Values estimated by a neural network (not first-principles results):

| compound | symmetry | case | theory | energy required to interchange two atoms on nearby lattice sites [eV] |
|---|---|---|---|---|
| RbKSnSeS2 | #2 | pair of S_Rb and Rb_S antisite defects, charge: 0 | ML-DFT (r2SCAN) | 2.7 |
| lead aluminum oxide PbAl2O4 | #1 | pair of Al_Pb and Pb_Al antisite defects, charge: 0 | ML-r2SCAN+U | 3.3 |
| HoNiC$_{2}$ | Amm2 | Ni–Ho exchange defect, charge: 0 | ML-DFT (r2SCAN) | 7.1 |
| Tl2MgTe2 | R-3m | Tl and Mg on each other's sites, charge: 0 | ML-DFT (r2SCAN) | 0.7 |
| intermetallic SrLa2Ag2 | #127 | pair of La_Ag and Ag_La antisite defects, charge: 0 | ML-DFT (r2SCAN) | 1.3 |
| Mo4Al3B2 | P4/mmm | Al and Mo on each other's sites, charge: 0 | ML-DFT (r2SCAN) | 1.6 |
| gallium tin selenide GaSnSe3 | #162 | pair of Ga_Sn and Sn_Ga antisite defects, charge: 0 | ML-r2SCAN+rVV10 | 0.5 |
| intermetallic ScMnAl | #38 | pair of Sc_Al and Al_Sc antisite defects, charge: 0 | ML-DFT (r2SCAN) | 1.4 |
| potassium palladium selenide K4Pd19Se9 | #217 | pair of Pd_Se and Se_Pd antisite defects, charge: 0 | ML-DFT (r2SCAN) | 1.8 |
| YS | Fm-3m | S and Y on each other's sites, charge: 0 | ML-DFT (r2SCAN) | 10.1 |
| Tb2Au2In | P4/mbm | Au and In on each other's sites, charge: 0 | ML-DFT (r2SCAN) | 1.2 |
| thallium tantalum oxide TlTa3O9 | #11 | pair of Tl_Ta and Ta_Tl antisite defects, charge: 0 | ML-DFT (r2SCAN) | 2.4 |
| scandium platinum germanide Sc7PtGe8 | #156 | pair of Sc_Pt and Pt_Sc antisite defects, charge: 0 | ML-DFT (r2SCAN) | 2.5 |
| intermetallic Y20Zn6IrAu | #2 | pair of Zn_Y and Y_Zn antisite defects, charge: 0 | ML-DFT (r2SCAN) | 1.4 |
| titanium ruthenium antimonide Ti5RuSb3 | #193 | pair of Ti_Ru and Ru_Ti antisite defects, charge: 0 | ML-DFT (r2SCAN) | 0.5 |
| HfZr3C3N | #160 | pair of Hf_N and N_Hf antisite defects, charge: 0 | ML-DFT (r2SCAN) | 10.4 |